None of the values below was calculated or measured; each is a machine-learned estimate of what the named method would yield. Some random noise has been added.

Based on estimated r²SCAN+rVV10, the relaxed work of separation for fluorite-structured CoSi₂ (111) covered first with fluorine impurities at 5.5e14 cm⁻² and then with Sb (0001) (remark: this method has passed no lab check, and failed one on pairs that react) is estimated at 0.47 J m⁻².
Next is a nearest-neighbor F_{i}–H_{O} pair in ferroelectric orthorhombic hafnium oxide, where estimated HSE06 hybrid DFT puts the binding energy Eb (neutral pair from neutral constituents, positive if bound) at 2.5 eV.
Property: impurity-modified work of separation; system: the Pb (111)/Ta-terminated 211 MAX-structured Ta₂AlC (0001) boundary decorated with 8.2 oxygen atoms per square nanometre (remark: not checked against measurements); estimated r2SCAN meta-GGA value: about 0.71 J m⁻².
The estimated HSE06 hybrid DFT prediction for the E_bind (> 0 is attractive) for neutral pair from neutral constituents of a complex of substitutional In on the Zn site and substitutional Nb on the Zn site (In_Zn–Nb_Zn) in B4 zinc monoxide is about 0.0 eV.
Estimated HSE06 hybrid DFT E_bind (energy cost of separating the pair) for neutral pair from neutral constituents for Bi on F's site next to Sn on Ca's site in CaF2 (Fm-3m): 5.2 eV.
For reference, the estimated r2SCAN meta-GGA relaxed adhesion energy (work per area to split the interface, minimized over which surface keeps the impurity) for the Sn (100)/C-terminated tungsten carbide-structured WC (0001) junction incorporating hydrogen at a dose of 9.1e14 cm^-2 (remark: not checked against measurements) is 0.53 J m⁻².
